- tetragonal silver mercury indium telluride AgHg2InTe4 (space group I-42m), temp. 300 K: ML-r2SCAN+rVV10 lattice contribution to thermal conductivity in the isotopically pure limit 0.60 W/m·K
- rhombohedral O3SY3 (space group R-3), temp. 300 K: ML-r2SCAN lattice contribution to thermal conductivity in the isotopically pure limit 12.9 W/m·K
- tetragonal ordered BeTe0.5S0.5 (space group I-42d), temperature: 300: ML-r2SCAN isotopically pure average lattice thermal conductivity at 300 K (r2SCAN, BTE) 42 W/m·K
- K2Na4Fe2O5 (space group P42/mnm), at 300 K: ML-r2SCAN lattice contribution to thermal conductivity in the isotopically pure limit 1.57 W/m·K
- orthorhombic Ba3Cs3Nd2Te9Y (space group Cmcm), temp. 300 K: ML-r2SCAN+rVV10 lattice contribution to thermal conductivity in the isotopically pure limit 1.05 W/m·K
- rhombohedral sodium nickel oxide NaNi2O4 (space group R-3m), temp. 300 K: ML-r2SCAN+U lattice contribution to thermal conductivity in the isotopically pure limit 19.5 W/m·K
- triclinic ordered Ga1.75Al0.25O3 (space group P-1): ML-r2SCAN isotopically pure average lattice thermal conductivity at 300 K (r2SCAN, BTE) 13.9 W/m·K
- trigonal Ag3Ba3LuTe9Y2 (space group P31m): ML-r2SCAN+rVV10 isotopically pure average lattice thermal conductivity at 300 K (r2SCAN, BTE) 0.89 W/m·K
- trigonal platinum titanium oxide Pt2TiO6 (space group P-31m), temperature: 300: ML-r2SCAN isotopically pure average lattice thermal conductivity at 300 K (r2SCAN, BTE) 22.6 W/m·K
- monoclinic FeNaNiO12Ru3 (space group C2), temp. 300 K: ML-r2SCAN+U lattice contribution to thermal conductivity in the isotopically pure limit 2.56 W/m·K
- rhombohedral hafnium scandium gallium nitride Hf3ScGaN6 (space group R3): ML-r2SCAN+rVV10 isotopically pure average lattice thermal conductivity at 300 K (r2SCAN, BTE) 5.7 W/m·K
- cubic potassium niobium telluride K3NbTe4 (space group P-43m), temp. 300 K: ML-r2SCAN lattice contribution to thermal conductivity in the isotopically pure limit 0.305 W/m·K